Machine-learning estimates, not calculations

estimated HSE06 gives As on Al's site next to Y on Al's site in θ-Al2O3 (remark: shallow levels aren't counted) a transition level above valence band (+2/+1) of 3.19 eV. surrogate HSE06 gives the 1NN complex of the Li interstitial with F on the P sublattice in zinc-blende InP (remark: shallow levels aren't counted) a thermodynamic charge transition level (+1/0) from the valence band of 1.33 eV. estimated HSE06 predicts that a complex of Zn at a site normally held by Mo and an extra F atom between lattice sites at nearest-neighbour separation in molybdenite (MoS2) (P63/mmc) (remark: shallow levels aren't counted) has a ε(-2/-3) referenced to the valence band edge of 1.16 eV. surrogate HSE06 gives a V_In vacancy beside lithium replacing an indium atom in bixbyite In2O3 (remark: shallow levels aren't counted) a thermodynamic charge transition level (+1/0) from the valence band of 0.87 eV. estimated HSE06 gives a complex of a single Ga atom replacing N and a single Cl atom replacing N at nearest-neighbour separation in wurtzite AlN (P63mc) (remark: shallow levels aren't counted) a location of ε(+6/+5) above the valence band edge of 0.19 eV. ML-estimated HSE06 gives the 1NN complex of Zn on the La sublattice with Ge at a site normally held by Al in rhombohedral LaAlO3 (remark: shallow levels aren't counted) a +1/0 charge-state transition energy above the VBM of 0.41 eV. surrogate HSE06 predicts that one Cu atom in an interstitial position and Mg at a site normally held by C side by side in 4H-SiC (P63mc) (remark: shallow levels aren't counted) has a thermodynamic 0/-1 level above the valence band of 1.56 eV. surrogate HSE06 predicts that the C_Zr-K_Zr pair in monoclinic ZrO2 (remark: shallow levels aren't counted) has a ε(0/-1) above the valence band maximum of 1.16 eV. ML-predicted HSE06 predicts that a H interstitial beside Mg substituting for Zr in HfZrO4 (Pc) (an ordered alloy) (remark: shallow levels aren't counted) has a transition level above valence band (+1/-1) of 0.97 eV. ML-HSE06 gives P on the O site beside Ba at a Ga site in beta-Ga2O3 (C2/m) (remark: shallow levels aren't counted) a location of ε(0/-1) above the valence band edge of 3.24 eV. estimated HSE06 predicts that Sc on Hf's site next to interstitial Co in baddeleyite-type HfO2 (remark: shallow levels aren't counted) has a thermodynamic charge transition level (+1/0) from the valence band of 3.1 eV. surrogate HSE06 predicts that C occupying one Ge site next to an interstitial C atom in alpha-quartz GeO2 (P3121) (remark: shallow levels aren't counted) has a (+1/0) level measured from the valence band maximum of 3.49 eV.